A fitted model's guesses for materials that may not exist (not calculations)

We ran ML-r2SCAN with HSE06's shift on B₂₅.₃Hf₈.₄Al₄.₆O₆₁.₇ glass (remark: a learned potential made the glass; this method failed a lab check) and found that its estimated Tauc gap is 6.39 eV.
We ran ML-r2SCAN with HSE06's shift on Si₁₆.₉Ti₁₀.₇Nb₄.₉O₆₇.₅ glass (remark: a learned potential made the glass; this method failed a lab check) and found that its estimated Tauc gap is 4.55 eV.
We ran ML-r2SCAN with HSE06's shift on B₂₃.₃Si₉.₆Na₈.₇O₅₈.₄ glass (remark: a learned potential made the glass; this method failed a lab check) and found that its estimated Tauc gap is 7.07 eV.
We ran ML-r2SCAN with HSE06's shift on amorphous Ge37Sb10Se34Te19 (remark: a learned potential made the glass; this method failed a lab check) and found that its estimated Tauc gap is 0.71 eV.
We ran ML-r2SCAN with HSE06's shift on Ta₁₁.₄Nb₇.₇Ge₇.₁Bi₄.₆O₆₉.₁ glass (remark: a learned potential made the glass; this method failed a lab check) and found that its estimated Tauc gap is 4.34 eV.
When germanium-antimony-tellurium-sulfur glass (28 at.% Ge, 37 at.% Sb, 3 at.% Te and 32 at.% S) is calculated with ML-r2SCAN with HSE06's shift (remark: a learned potential made the glass; this method failed a lab check), the estimated Tauc gap is 0.46 eV.
We ran ML-r2SCAN with HSE06's shift on La₁₁.₇Ti₁₀.₆Al₉.₁Y₆.₄O₆₂.₁ glass (remark: a learned potential made the glass; this method failed a lab check) and found that its estimated Tauc gap is 4.66 eV.
We ran ML-r2SCAN with HSE06's shift on amorphous La50Zr50 oxynitride with 13% N (remark: a learned potential made the glass; this method failed a lab check) and found that its estimated Tauc gap is 3.80 eV.